## monolayer SnS2 on TaN(100)
ML-r²SCAN+rVV10 with HSE06 band edges results
remark: this method failed a lab check
electron barrier: 0.34 eV

## monolayer SnS/TiTe2
ML-r²SCAN+rVV10 with HSE06 band edges results
remark: this method failed a lab check
electron barrier: 1.72 eV

## monolayer PdSe2/TiN(100)
ML-r²SCAN+rVV10 with HSE06 band edges results
remark: this method failed a lab check
electron barrier: 0.66 eV

## monolayer PtTe2/Rh(100)
ML-r²SCAN+rVV10 with HSE06 band edges results
remark: this method failed a lab check
electron barrier: 1.02 eV

## monolayer SnSe2 on NiAl(110)
ML-r²SCAN+rVV10 with HSE06 band edges results
remark: this method failed a lab check
electron barrier: 0.36 eV

## monolayer MoS2/TiN(100)
ML-r²SCAN+rVV10 with HSE06 band edges results
remark: this method failed a lab check
electron barrier: 0.13 eV

## monolayer SnS2 on WSi2(110)
ML-r²SCAN+rVV10 with HSE06 band edges results
remark: this method failed a lab check
electron barrier: 0.37 eV

## monolayer BiOBr/ZrN(100)
ML-r²SCAN+rVV10 with HSE06 band edges results
remark: this method failed a lab check
electron barrier: -0.87 eV

## monolayer PbI2 on Cr(110)
ML-r²SCAN+rVV10 with HSE06 band edges results
remark: this method failed a lab check
electron barrier: 1.04 eV

## monolayer BiOCl/CoSi2(110)
ML-r²SCAN+rVV10 with HSE06 band edges results
remark: this method failed a lab check
electron barrier: -0.02 eV

## monolayer h-BN on PtTe2
ML-r²SCAN+rVV10 with HSE06 band edges results
remark: this method failed a lab check
electron barrier: 3.18 eV

## monolayer GaS/Pb(100)
ML-r²SCAN+rVV10 with HSE06 band edges results
remark: this method failed a lab check
electron barrier: 0.48 eV